Surrogate-model predictions.

[ML-DFT-r2SCAN] a-Fe60Si23B17 (remark: a learned potential made the glass): density = 6.52 g/cm³
[ML-r2SCAN+rVV10] a-Ge25Sb20Te19Se36 (remark: a learned potential made the glass): density = 5.18 g/cm³
[ML-r2SCAN+rVV10] amorphous 69.3TeO2·30.7Ta2O5 (remark: a learned potential made the glass): density = 6.44 g/cm³
[ML-r2SCAN+rVV10] a-Ti0.87Sr0.13O1.203N0.445 (remark: a learned potential made the glass): density = 4.15 g/cm³
[ML-r2SCAN+rVV10] amorphous Ge27Hf23Te32Se18 (remark: a learned potential made the glass): density = 7.02 g/cm³
[ML-r2SCAN+rVV10] amorphous 65.2Sc2O3·13.4Al2O3·21.4HfO2 (remark: a learned potential made the glass): density = 4.59 g/cm³
[ML-r2SCAN+rVV10] amorphous 19.2Sc2O3·17.8Al2O3·35.6HfO2·27.4SiO2 (remark: a learned potential made the glass): density = 5.00 g/cm³
[ML-r2SCAN+rVV10] a-(GeO2)0.77(SiO2)0.23 (remark: a learned potential made the glass): density = 3.30 g/cm³
[ML-r2SCAN+rVV10] amorphous Ge47Zn23W21Ga9 oxide (remark: a learned potential made the glass): density = 4.89 g/cm³
[ML-r2SCAN+rVV10] amorphous Ti52Hf26Ni22 oxide (remark: a learned potential made the glass): density = 5.94 g/cm³
[ML-r2SCAN+rVV10] a-Hf0.71B0.21Al0.05Zr0.03O0.935N0.623 (remark: a learned potential made the glass): density = 8.37 g/cm³
[ML-r2SCAN+rVV10] amorphous Ge10Ga6Se61Te23 (remark: a learned potential made the glass): density = 4.71 g/cm³
[ML-r2SCAN+rVV10] amorphous Pb48Ga43Bi9 oxide (remark: a learned potential made the glass): density = 7.19 g/cm³
[ML-r2SCAN+rVV10] a-As35Se65 (remark: a learned potential made the glass): density = 4.39 g/cm³
[ML-r2SCAN+rVV10] a-Ge39Te34S27 (remark: a learned potential made the glass): density = 4.50 g/cm³
[ML-r2SCAN+rVV10] a-As20Sb12Se38S30 (remark: a learned potential made the glass): density = 4.05 g/cm³
[ML-r2SCAN+rVV10] a-Zr0.7Sr0.3O0.696N0.669 (remark: a learned potential made the glass): density = 5.06 g/cm³
[ML-r2SCAN+rVV10] amorphous Ge55Sb26Te19 (remark: a learned potential made the glass): density = 5.62 g/cm³
[ML-r2SCAN+rVV10] amorphous Y46Al40Si14 oxide (remark: a learned potential made the glass): density = 4.08 g/cm³
[ML-r2SCAN+rVV10] amorphous Hf43Zr37B20 oxynitride with 6% N (remark: a learned potential made the glass): density = 6.85 g/cm³
[ML-r2SCAN+rVV10] a-Hf0.82Zr0.18O1.53N0.313 (remark: a learned potential made the glass): density = 9.01 g/cm³
[ML-r2SCAN+rVV10] amorphous Zr10Ti79Se11 (remark: a learned potential made the glass): density = 5.02 g/cm³
[ML-r2SCAN+rVV10] amorphous Hf89Sc11 oxide (remark: a learned potential made the glass): density = 9.02 g/cm³
[ML-DFT-r2SCAN] Ga88As12 metallic glass (remark: a learned potential made the glass): density = 5.71 g/cm³
[ML-r2SCAN+rVV10] a-Al0.47Zn0.39Si0.14O0.776N0.4 (remark: a learned potential made the glass): density = 3.82 g/cm³
[ML-r2SCAN+rVV10] a-Bi26S74 (remark: a learned potential made the glass): density = 4.13 g/cm³
[ML-r2SCAN+rVV10] a-Hf0.51Al0.26Si0.23O0.51N0.907 (remark: a learned potential made the glass): density = 7.13 g/cm³
[ML-DFT-r2SCAN] Zr76Co15B9 metallic glass (remark: a learned potential made the glass): density = 6.68 g/cm³
[ML-r2SCAN+rVV10] amorphous 88.7Ga2O3·11.3GeO2 (remark: a learned potential made the glass): density = 5.20 g/cm³
[ML-r2SCAN+rVV10] amorphous Hf92Pb8 oxide (remark: a learned potential made the glass): density = 9.41 g/cm³
[ML-r2SCAN+rVV10] a-Zr0.53La0.47O1.328N0.291 (remark: a learned potential made the glass): density = 5.84 g/cm³
[ML-DFT-r2SCAN] Ta81P13C6 metallic glass (remark: a learned potential made the glass): density = 14.92 g/cm³